All values below are estimates from a machine-learned model of what the named method would give, not calculations or measurements. Some random noise has been added.

Within ML-estimated r2SCAN, the relaxed interfacial work of separation for Al3Sc(111) bonded to MgF2(110) (rutile structure) with 5.9e14 Mg atoms per square centimetre in between (remark: not checked against measurements) comes to about 0.5 J/m2.
In ML-estimated r2SCAN+rVV10, the film-substrate work of separation (including relaxation, with the impurity remaining on the surface where it is more stable) associated with W(110) on NbN(110) (rock salt structure) with B at a dose of 9.7e14 cm^-2 between them (remark: this method has passed no lab check, and failed one on pairs that react) is 4.56 J/m².
ML-estimated r2SCAN impurity-modified work of separation for Au(001) on MnP-type IrSi(011) with an amount of O equivalent to 0.93 ML trapped beneath the film (remark: not checked against measurements): 0.3 J/m2.
In the ML-estimated r2SCAN+rVV10 description of NbO(110) (niobium monoxide structure) covered first with B at 1.06 monolayer coverage and then with Sn(100) (remark: this method has passed no lab check, and failed one on pairs that react), the interfacial work of separation is 1.6 J/m2.
